Values estimated by a neural network for known or invented materials (not calculations)

1. CuYTe2 in I-42d: ML-r2SCAN+rVV10 (remark: without LO-TO splitting) top zone-centre optical mode 183 cm⁻¹
2. Sr9Zr2V3Fe3Re3O28 in P-3m1: ML-DFT-r2SCAN ΔE_f -2.74 eV/atom
3. Bi2P3N7 in P-421m: ML-DFT-r2SCAN electronic contribution to the dielectric constant 6.66
4. In3Pd2NiY3 in P-62m, hexagonal: ML-DFT-r2SCAN bare plasma frequency ω_pl 3.76 eV
5. LaC2/diamond (100) contact: ML-DFT-r2SCAN interface energy per unit area 3.58 J m⁻²
6. Pt (001)/Ti-terminated aluminium diboride-type TiB2 (0001) stack: ML-r2SCAN+rVV10 (remark: this method failed a lab check) interface separation energy 6.40 J m⁻²
7. TlZr2 in I4/mcm, tetragonal: ML-PBEsol + SOC room-temperature resistivity 61 uOhm cm
8. Ti3SiNiB4 in P-6m2: an ML model of the bands' velocities (r2SCAN, with PBEsol's spin-orbit correction) Drude plasma frequency calculated with r2SCAN 3.00 eV